Surrogate-model predictions for known or invented materials (not simulated directly).

amorphous Ge25Ag13Te26Se36 / ML-r²SCAN with HSE06's shift (remark: a learned potential made the glass; this method failed a lab check) / predicted E_Tauc: 0.68 eV